Surrogate-model predictions

Task: estimate the ML-r2SCAN+rVV10 result for MoO2 (101) (P42/mnm) on a LaPt2 (111) (Fd-3m) substrate.
Answer: work of separation 2.84 J/m²

Q: What does ML-r2SCAN+rVV10 give for LuIr2 (111) (Fd-3m) on an AuSn (0001) (P63/mmc) substrate?
A: The work of separation is 3.08 J/m².

Task: estimate the ML-r2SCAN+rVV10 result for V2GaC (10-10) (P63/mmc) on a SnO2 (100) (P42/mnm) substrate (remark: this method failed a lab check: work of separation).
Answer: work of separation 1.65 J/m²

Q: What does ML-r2SCAN+rVV10 give for BeS (110) (F-43m) on a Si (110) (Fd-3m) substrate?
A: The work of separation is 0.93 J/m².

Task: estimate the ML-r2SCAN+rVV10 result for TiAl3 (001) (I4/mmm) on a Ba2In2O5 (100) (Ima2) substrate (remark: this method failed a lab check: work of separation).
Answer: work of separation 3.35 J/m²

Q: What does ML-r2SCAN+rVV10 give for a W (110) coating on TiSi-terminated Mn5Si3-structured Ti5Si3 (0001) (remark: this method has passed no lab check, and failed one on pairs that react)?
A: The work of separation is 4.67 J/m².

Task: estimate the ML-r2SCAN+rVV10 result for Mo3Si (100) (Pm-3n) on a V3Si (100) (Pm-3n) substrate.
Answer: work of separation 5.26 J/m²

Q: What does ML-r2SCAN+rVV10 give for TaSi2 (10-10) (P6422) on an Ag (100) (Fm-3m) substrate?
A: The work of separation is 2.2 J/m².